Calculated results with some random noise added

At the approximate HSE06 level, a Be–Sc defect pair (Be_{Si}–Sc_{Si}) in 4H-CSi (P63mc, hexagonal) (remark: Be_Si–Sc_Si can rearrange into a lower defect) shows a binding energy (positive if they attract) (Be_Si(-1) + Sc_Si(0) → Be_Si–Sc_Si(-1)) of 0.42 eV.
At the approximate HSE06 level, a F–H defect pair (F_{O}–H_{i}) in monoclinic HfO2 shows a transition level above valence band (0/-2) of 5.41 eV.